| Crystal | Symmetry | System | Method | Remark | Result |
|---|---|---|---|---|---|
| Pb₂YbSbO₆ | #14 | neutral V_{Yb} center, in the ytterbium-rich limit | ML-DFT-r2SCAN | - | formation enthalpy 9.53 eV |
| 1L-InSe supported on ZrSiS | - | - | ML-r2SCAN+rVV10 | - | ideal work of separation (unrelaxed) 0.30 J/m² |
| FrBaNbS₄ | #11 | - | ML-DFT-r2SCAN | - | electronic part of the relative permittivity at the r²SCAN level 4.17 |
| 1L-HfSe₂ supported on NiSi₂(111) | - | - | ML-r2SCAN+rVV10 with HSE06 band edges | this method failed a lab check | barrier height Φ_Bn 0.28 eV |
| a-Al₃Si₂ | - | - | ML-r2SCAN+rVV10 | a learned potential made the glass | mass density ρ_m 3.36 g/cm3 |
| strontium boroarsenate (SrBAsO₅) | #152 | - | ML-DFT-r2SCAN | - | high-frequency dielectric constant ε_∞ 2.92 |
| CrIr₂ | #62 | - | ML-DFT-r2SCAN | - | Drude plasma frequency 3.01 eV |
| Pm3̄m HoTl(100) on a P6̄2m NaO(101̄0) substrate | - | - | ML-r2SCAN+rVV10 with HSE06 band edges | this method failed a lab check; 4f levels left out | barrier height Φ_Bn 0.76 eV |
| PuTi₃N₄ | #164 | - | ML-DFT-r2SCAN | - | shear modulus μ 157 GPa |
| Al5Zn6AgRu2 | C2221 | - | ML-DFT-r2SCAN | - | Drude plasma frequency 3.10 eV |
| CaLaBiHfO₆ | #146 | - | ML-DFT-r2SCAN | - | predicted band gap E_g 3.86 eV |
| LiDyO₂ | #166 | (101̄4)-oriented surface | ML-r2SCAN+rVV10 | 4f levels left out | ionization potential (IP) 4.87 eV |
| SrSn0.25Ti0.75O3/BiAlO3 on NdGaO3(001) | - | - | an ML model of a dielectric-dependent hybrid with spin–orbit coupling | this method failed a lab check | VBM of SrSn₀.₂₅Ti₀.₇₅O₃ relative to BiAlO₃ -0.75 eV |
| Cu₂H₈C₅N₅O₈ | #2 | - | ML-r2SCAN+rVV10 | - | electron effective mass 23.6 m_0 |
| copper gallium selenide (CuGaSe₂) | #122 | (114)-oriented surface, from the bulk band edges | ML-r2SCAN+rVV10 | - | ionization potential (IP) 5.03 eV |
| Na₃InAs₂ | #72 | - | ML-DFT-r2SCAN | - | ε_s 17.0 |